Calculated results with some random noise added

m-HfO2, O self-interstitial neighboring Ti on the Hf site (O_i–Ti_Hf) | approximate HSE06 hybrid DFT | charge-state transition level (+2/+1) referenced to the VBM 0.71 eV